Machine-learned estimates follow: all values approximate what the named method would give, and none is a calculation or measurement. Some random noise has been added.

For Au(111) on LaGaO3(010) with a sheet density of 5.0e14 hydrogen atoms per cm² trapped beneath the film (remark: this method failed a lab check: a work of adhesion's change between two substrates), ML-r2SCAN+rVV10 gives the relaxed work of separation (cost per unit area of detaching the film, with the impurity on the more favourable face) as about 0.5 J m⁻².
The interface segregation energy for a single gallium atom replacing Si at the boundary between Si(001) and a film of La (fcc) (remark: an idealized interface), according to ML-r2SCAN, is -1.30 eV.
With exchange and correlation described by ML-r2SCAN, the segregation energy (negative when the best interface site is more stable than a site inside the semiconductor) for the copper interstitial at the plane of contact between PdTe and SiGe(001) (remark: an idealized interface) is about -1.6 eV.
[ML-HSE06] The binding energy of the complex (neutral defects, positive means attraction) for a nearest-neighbor Ta_{Si}–Sb_{Si} pair in Si-I is 1.1 eV.
Note on a copper interstitial defect neighboring gold substituting for titanium (Cu_i–Au_Ti) in rutile titania: association energy (neutral pair from neutral constituents, isolated defects minus complex) with ML-HSE06 is about 2.36 eV.
ML-r2SCAN separation energy per unit area (after relaxation, impurity kept on the side that minimizes the energy) for Ir(001) on β-gallia-structured Al2O3(100) with 1.1e15 oxygen atoms per square centimetre where the two meet (remark: not checked against measurements): about 0.3 J m⁻².
